Machine-learning estimates.

With ML-r2SCAN+rVV10, we obtain for CaMgO2 (0001) in R-3m an IP of 3.99 eV.

With ML-r2SCAN, we obtain for the (10-12) surface of Zr4SeS7 in P3m1 an IP of 6.15 eV.

Calculations on TlVPS5 (110) in C2/m with ML-r2SCAN+D4 yield an IP of 5.36 eV.

With ML-r2SCAN, we obtain for the (001) surface of Cs5NdS4 in C2/m (remark: 4f levels left out) an IP of 2.50 eV.

With ML-r2SCAN+rVV10, we obtain for the (100) surface of CsAg2ZnAlS4 in P2/c an IP of 3.78 eV.

Calculations on Lu4Hf3Se12 (001) in P-1 with ML-r2SCAN yield an IP of 6.19 eV.

Calculations on CoNbO4 (011) in P2_1/c with ML-r2SCAN+U yield an IP of 7.43 eV.

Calculations on Ca2Tl6O11 (11-2) in P2_1/c with ML-r2SCAN yield an IP of 6.10 eV.

With ML-r2SCAN, we obtain for Ga2Ge2O7 (010) in P-1 an IP of 7.94 eV.

Calculations on AgCd2InS4 (110) in Cm with ML-r2SCAN+rVV10 yield an IP of 5.89 eV.

With ML-r2SCAN+rVV10, we obtain for BiSnTe2Br (100) in C2/m an IP of 5.09 eV.

With ML-r2SCAN, we obtain for Ba3Zn2O5 (001) in Ccce an IP of 3.72 eV.

With ML-r2SCAN, we obtain for Zr2P2O6 (110) in P2_1/c an IP of 5.19 eV.

Calculations on NaAuS2 (112) in I-4m2 with ML-r2SCAN yield an IP of 5.58 eV.

With ML-r2SCAN, we obtain for the (112) surface of Zr3O4Se2 in I4/mmm an IP of 5.29 eV.

With ML-r2SCAN, we obtain for FrPaO3 (100) in Pm-3m an IP of 4.14 eV.

With ML-r2SCAN, we obtain for Sr3La(CN2)2F5 (010) in Cm an IP of 4.79 eV.

With ML-r2SCAN+rVV10, we obtain for HoMoO4F (10-2) in P2_1/c (remark: 4f levels left out) an IP of 8.12 eV.

With ML-r2SCAN, we obtain for Na4Cu6In2As4S13 (001) in I-42m an IP of 4.55 eV.

Calculations on AlNbO4 (001) in Pbcn with ML-r2SCAN yield an IP of 8.08 eV.

With ML-r2SCAN, we obtain for BaSrCa2Te4 (001) in P2/m an IP of 3.69 eV.

With ML-r2SCAN, we obtain for Tm2Te4O11 (010) in F222 (remark: 4f levels left out) an IP of 6.40 eV.

With ML-r2SCAN+rVV10, we obtain for the (001) surface of SiPSOF5 in Pnma an IP of 7.99 eV.

With ML-r2SCAN+U+rVV10, we obtain for LiNiSnO4 (211) in Imma an IP of 6.07 eV.

Calculations on the (102) surface of Sr3Sn2 in P43212 with ML-r2SCAN+rVV10 yield an IP of 2.60 eV.

With ML-r2SCAN+rVV10, we obtain for Li3Cr5O9 (010) in C2/c an IP of 4.28 eV.

Calculations on Ca2GdTaO6 (101) in P2_1 with ML-r2SCAN yield an IP of 5.04 eV.

With ML-r2SCAN, we obtain for CaLa2SnO6 (11-20) in R-3 an IP of 5.80 eV.

Calculations on Na2Ti6O13 (001) in C2/m with ML-r2SCAN yield an IP of 6.73 eV.

With ML-r2SCAN+rVV10, we obtain for Ge23SiO48 (101) in C2 an IP of 7.70 eV.

With ML-r2SCAN, we obtain for Tl2ThF6 (21-31) in P-62m an IP of 6.57 eV.

Calculations on Mg2NbO4 (110) in P4_122 with ML-r2SCAN yield an IP of 3.31 eV.